Surrogate-model predictions for materials that may not exist.

Within ML-vdW-DF-cx, HfTi<sub>3</sub>Si<sub>4</sub> (Pm, monoclinic) is found to have a formation energy per atom of -0.83 eV atom⁻¹.

Ca<sub>5</sub>Si<sub>6</sub> (Cmmm, orthorhombic) was studied in ML-DFT-r2SCAN, where its bulk modulus K equals 60 GPa.

Within ML-DFT-HSE06, Zn<sub>3</sub>ScN<sub>3</sub> (Pnma, orthorhombic) is found to have a clamped-ion dielectric permittivity ε(∞) of 6.91.

Within ML-r2SCAN+rVV10, the (001) surface of InAlSe2 (P2/m) is found to have a VBM depth below vacuum of 5.62 eV.

Within ML-DFT-r2SCAN, NaGaAs<sub>2</sub>O<sub>7</sub> (P-1, triclinic) is found to have an elastic shear modulus of 45.7 GPa.

Within ML-r2SCAN+rVV10 with HSE06 band edges, a substitutional S impurity at the N site (SN) in C<sub>28</sub>H<sub>16</sub>Cu<sub>2</sub>FeN<sub>12</sub> (P-1, triclinic) (remark: further charges may be stable) is found to have a (0/−1) thermodynamic transition level above the valence band edge of 2.51 eV.

Within ML-HSE06 + SOC, the Al<sub>0.625</sub>Ga<sub>0.375</sub>As/AlAs heterojunction on a (110) In<sub>0.475</sub>Al<sub>0.525</sub>As substrate (remark: this method failed a lab check) is found to have a valence band offset ΔE<sub>v</sub> (positive if lower in the second layer) of 0.22 eV.

Cd(BrO3)2 (P21) was studied in ML-r2SCAN+U, where its elastic shear modulus equals 13.9 GPa.

Ni(001)/Al-terminated Ti<sub>2</sub>AlC(0001) was studied in ML-r2SCAN+rVV10 (remark: this method failed a lab check), where its W<sub>sep</sub> equals 4.58 J m⁻².

Within ML-r2SCAN+rVV10, Th<sub>2</sub>O<sub>3</sub>Se (P4/nmm, tetragonal) is found to have a formation energy per atom of -3.72 eV atom⁻¹.

Within ML-RPBE, the Pb1 S4 Tb2(0 0 1) surface (P2/m) is found to have an adsorption energy of atomic hydrogen at the GGA-RPBE level of 1.24 eV.

Mg6Rh5Ga (Immm) was studied in ML-DFT-r2SCAN, where its predicted E<sub>gap</sub> equals 0.00 eV.

The (100) surface of WMo2O7 (P21) was studied in ML-DFT-r2SCAN, where its γ<sub>surf</sub> equals 1.08 J m⁻².

Within ML-DFT-r2SCAN, Y<sub>2</sub>AlAu<sub>9</sub> (P4/mmm, tetragonal) is found to have an unscreened plasma frequency of 5.09 eV.

Sr<sub>6</sub>GeN<sub>2</sub> (C2/m, monoclinic) was studied in ML-r2SCAN+rVV10, where its predicted E<sub>gap</sub> equals 0.00 eV.

the In<sub>0.75</sub>Al<sub>0.25</sub>As/AlAs<sub>0.6875</sub>Sb<sub>0.3125</sub> heterojunction on a (001) GaSb substrate was studied in ML-HSE06 + SOC (remark: this method failed a lab check), where its valence band offset ΔE<sub>v</sub> (positive if lower in the second layer) equals -0.07 eV.